Surrogate-model predictions

crystal, functional, remark, result
orthorhombic PtGe(001)/cubic SrTiO3(100), ML-predicted r²SCAN+rVV10, this method failed a lab check: work of separation, interface separation energy 1.19 J/m2
bcc Li(100)/orthorhombic Mo2C(010), ML-predicted r²SCAN+rVV10, -, interface separation energy 2.66 J/m2
Pm-3m Ti3AlN(110) on P21/m ZrS3(001), ML-predicted r²SCAN+rVV10, this method failed a lab check: work of separation, interface separation energy 3.99 J/m2
monoclinic ZnSiO3(100)/tetragonal RbAlF4(100), ML-predicted r²SCAN+rVV10, -, interface separation energy 0.75 J/m2
C15 LuIr2(100)/orthorhombic Cd2GeAs4(001), ML-predicted r²SCAN+rVV10, this method failed a lab check: work of separation, interface separation energy 2.83 J/m2
trigonal BaMg2Bi2(0001)/α-B6O(0001), ML-predicted r²SCAN+rVV10, -, interface separation energy 1.64 J/m2
hexagonal Hf5Si3(0001)/trigonal CaMg2Bi2(0001), ML-predicted r²SCAN+rVV10, this method failed a lab check: work of separation, interface separation energy 2.47 J/m2
bcc Na(110)/cubic ScPd3(110), ML-predicted r²SCAN+rVV10, -, interface separation energy 1.83 J/m2
cubic SrTl(111)/trigonal CuScS2(11-20), ML-predicted r²SCAN+rVV10, this method failed a lab check: work of separation, interface separation energy 1.12 J/m2
hexagonal NbAu2(11-20)/cubic PdCu3(100), ML-predicted r²SCAN+rVV10, -, interface separation energy 3.8 J/m2
P-6m2 ZrTe(10-10) on P63mc KSnAs(10-10), ML-predicted r²SCAN+rVV10, this method failed a lab check: work of separation, interface separation energy 0.49 J/m2
rutile RuO2(101)/hcp Os(10-10), ML-predicted r²SCAN+rVV10, -, interface separation energy 3.47 J/m2
Fm-3m TaN(100) on Pm-3n V3Si(100), ML-predicted r²SCAN+rVV10, -, interface separation energy 3.25 J/m2
Fm-3m LaSe(100) on I41/amd ScPO4(110), ML-predicted r²SCAN+rVV10, this method failed a lab check: work of separation, interface separation energy 0.79 J/m2
cubic MgPd(100)/cubic Ti2C(100), ML-predicted r²SCAN+rVV10, -, interface separation energy 3.93 J/m2
Zr(0001) on top of Mo2N(101), ML-predicted r²SCAN+rVV10, "this method has passed no lab check, and failed one on pairs that react", work of interfacial separation per unit area 4.76 J/m2